| Compound | Space group | System | Functional | Remark | Charge-state transition level (0/-) referenced to the VBM [eV] |
|---|---|---|---|---|---|
| BaZnSiS4 | Fdd2 | N replacing S (N_S) | ML-HSE06 hybrid DFT | further charges may be stable | 1.1 |